Estimates from a network trained on simulations for possibly hypothetical materials (not simulated directly).

1. As<sub>3</sub>Cu<sub>4</sub>Sr<sub>2</sub>Zn in P-4m2, tetragonal: ML-r2SCAN free-carrier plasma frequency 3.6 eV
2. interface of Al<sub>0.375</sub>Ga<sub>0.625</sub>As<sub>0.8125</sub>P<sub>0.1875</sub> with ZnCdS (Zn fraction 0.3125) on InP(001): ML-HSE06 + SOC (remark: this method failed a lab check) conduction band discontinuity ΔE<sub>c</sub> (positive if higher in Zn<sub>0.3125</sub>Cd<sub>0.6875</sub>S) -0.5 eV
3. Ta2Se on ZnSe(001): ML-r2SCAN with HSE06 band edges (remark: this method failed a lab check) Schottky barrier to the conduction band 1.2 eV
4. I<sub>6</sub>Tl<sub>2</sub>Zr in Fm-3m, cubic: ML-HSE06 predicted band gap 2.5 eV
5. In(101) on La2SiO5(−101) (X1 oxyorthosilicate structure): ML-r2SCAN+rVV10 with HSE06 band edges Schottky barrier to the conduction band 2.5 eV
6. Nd2Ge4O10(O2) in P-1: ML-r2SCAN+rVV10 mean κ<sub>lat</sub> at 300 K with no phonon–isotope scattering (r2SCAN phonon BTE) 6 W/(m·K)
7. a-Si<sub>0.17</sub>B<sub>0.31</sub>H<sub>0.52</sub> (mass density 2.401 g cm⁻³): ML-r2SCAN+rVV10 (remark: a learned potential made the glass) E<sub>form</sub> 0.2 eV/atom
8. Ag3TaO4 in P2/c: ML-r2SCANh electronic dielectric constant 5.1